Estimated by a model fitted to DFT

crystal; functional; remark; work of separation [J m⁻²]
rhombohedral ZrCl₂(0001) grown on cubic RbF(100); ML-predicted r2SCAN+rVV10; -; 0.13
bcc Li(110) grown on CsCl-type HoHg(110); ML-predicted r2SCAN+rVV10; -; 1.52
monoclinic Ni₅Ge₃(100) grown on AuCu3-type TmIn₃(100); ML-predicted r2SCAN+rVV10; -; 3.03
hexagonal Hf₂S(101̄0) grown on fcc Cu(111); ML-predicted r2SCAN+rVV10; -; 2.48
cubic MgPd(100) grown on rutile CoF₂(110); ML-predicted r2SCAN+rVV10; this method failed a lab check: work of separation; 1.63
cubic CsCl(110) grown on tetragonal ZnGa₂Te₄(100); ML-predicted r2SCAN+rVV10; -; 0.18
C15 YRh₂(111) grown on rhombohedral Pt₃Te₄(0001); ML-predicted r2SCAN+rVV10; -; 2.03
tetragonal Nb₅Ge₃(101) grown on orthorhombic Hf₃AlN(001); ML-predicted r2SCAN+rVV10; -; 3.9
hexagonal Co(0001) grown on cubic DyH₂(110); ML-predicted r2SCAN+rVV10; -; 2.13
trigonal HfS₂(0001) grown on rhombohedral BiI₃(0001); ML-predicted r2SCAN+rVV10; -; 0.19
hexagonal Zn(101̄0) grown on orthorhombic Pt₃Ge₂(100); ML-predicted r2SCAN+rVV10; -; 2.61
α-MoB(001) grown on hexagonal Sr(0001); ML-predicted r2SCAN+rVV10; -; 2.29
bcc Li(100) grown on wolframite InNbO₄(010); ML-predicted r2SCAN+rVV10; this method failed a lab check: work of separation; 2.39
tetragonal TiAlN₂(001) [rock salt (100)] grown on orthorhombic AuSn₄(110); ML-predicted r2SCAN+rVV10; -; 1.33
tetragonal Ta₅Ge₃(101) grown on fcc Al(111); ML-predicted r2SCAN+rVV10; -; 2.81
tetragonal MoO₂(001) grown on fcc Rh(100); ML-predicted r2SCAN+rVV10; -; 2.54